Estimated by a model fitted to DFT

{"formula": "hafnium(IV) silicate", "sg": "#141", "case": "rhenium hopping between interstitial positions, zircon-type, charge state +3", "xc": "surrogate HSE", "migration barrier [eV]": 1.42}
{"formula": "titanium(III) nitride", "sg": "#225", "case": "migration of the Mo_N–V_N pair, rock-salt", "xc": "estimated r²SCAN", "migration barrier [eV]": 3.74}